TlCe5S8 in I-4; ML-r2SCAN; ΔHf -2.21 eV per atom
LaBO3 in P21/m, (11-4) surface, from the bulk band edges; ML-HSE06; ionization potential 6.92 eV
SnGe5Si in P-1, no. 2; ML-r2SCAN; K0 68 GPa
As in R-3m, no. 166, dilute-limit Ga incorporation; ML-r²SCAN+rVV10; enthalpy of dissolution of the solute from its elemental form 0.13 eV
amorphous Fe49Zr38Ga13; ML-r2SCAN (remark: a learned potential made the glass; the modulus is about 15% above a fully relaxed glass's); modulus of elasticity 96 GPa
Sb/GaAs(001); ML-r2SCAN; interfacial energy 0.61 J m⁻²
Cu12Sb3AsS16 in Amm2, no. 38, (100) surface; ML-r2SCAN; meta-GGA (r2SCAN) adsorption energy for *N 1.93 eV
YCa3Rh4S12 in Im-3; ML-r2SCAN; modulus of rigidity (G) 35.3 GPa
CsCd2TePbI6 in P3, no. 143; ML-r2SCAN; hole effective mass mp* 3.06 m_e
Bi2SiMnO6 in C2/c; ML-r²SCAN+U; hole effective mass mp* 6.9 m_e
AsMnGa4Te8 in P-4, no. 81; ML-r²SCAN+rVV10 (remark: without LO-TO splitting); highest optical phonon frequency at Γ 240 cm^-1
Li2P2Se6 in C2/m, no. 12, Mg_Se defect; an ML model of the study of a defect (r²SCAN, against HSE06's band edges) (remark: further charges may be stable); defect formation enthalpy at mid-gap EF under the growth conditions most favourable to the defect 2.08 eV